Machine-learning estimates, not calculations

surrogate r²SCAN+rVV10 run on TaTe4 (110)/ZrMo2 (110) stack finished: work of separation = 2.6 J m-2
surrogate r²SCAN+rVV10 run on Fe3Al (110)/TbZn (110) stack finished: work of separation = 3 J m-2
surrogate r²SCAN+rVV10 run on Fd-3m LaMg2(100) on P4/nmm CaHBr(001) (remark: this method failed a lab check: work of separation) finished: work of separation = 0.28 J m-2
surrogate r²SCAN+rVV10 run on CoSi2 (111)/ScN (100) stack (remark: this method failed a lab check: work of separation) finished: work of separation = 1.71 J m-2